Compound, Method, Remark, Ideal work of separation (W_sep) [J/m^2]
Ni(111) on C(111) (diamond structure), ML-r2SCAN+rVV10, this method failed a lab check, 2.26
wurtzite-structured AlN(10−10) with a Sb(0001) overlayer, ML-r2SCAN+rVV10, this method failed a lab check, 0.64
C49-structured HfSi2(111) with a Sn(100) overlayer, ML-r2SCAN+rVV10, this method failed a lab check, 1.29
B-terminated aluminium diboride-structured YB2(0001) with a CuAu(101) overlayer, ML-r2SCAN+rVV10, this method failed a lab check, 3.42
scheelite-structured CaMoO4(112) with a Mo(110) overlayer, ML-r2SCAN+rVV10, this method failed a lab check, 1.49
RuAl(110) on Zr-ended ZrB2(0001) (aluminium diboride structure), ML-r2SCAN+rVV10, this method failed a lab check, 4.76
Sc-terminated aluminium diboride-structured ScB2(11−21) with a K(110) overlayer, ML-r2SCAN+rVV10, this method failed a lab check, 0.63
trigonal boria-structured B2O3(01−11) with a Re(0001) overlayer, ML-r2SCAN+rVV10, this method failed a lab check, 0.62
B-type pentoxide-structured Nb2O5(100) with an Au(001) overlayer, ML-r2SCAN+rVV10, this method failed a lab check, 0.65
AgMg(110) on TiO2(100) (rutile structure), ML-r2SCAN+rVV10, this method failed a lab check, 1.13
Mo-terminated cubic perovskite-structured SrMoO3(001) with a NiAl(110) overlayer, ML-r2SCAN+rVV10, this method failed a lab check, 1.96
tugarinovite-structured MoO2(−101) with a Pt(111) overlayer, ML-r2SCAN+rVV10, this method failed a lab check, 1.29
tugarinovite-structured MoO2(100) with a TiAl(101) overlayer, ML-r2SCAN+rVV10, this method failed a lab check, 2.78
molybdenum disilicide-structured WSi2(101) with a CuAu(101) overlayer, ML-r2SCAN+rVV10, this method failed a lab check, 2.84
Cd(0001) on YF3(001) (β-YF3 structure), ML-r2SCAN+rVV10, this method failed a lab check, 0.45
C-terminated antiperovskite-structured Ti3AlC(111) with an Ag(001) overlayer, ML-r2SCAN+rVV10, this method failed a lab check, 2.42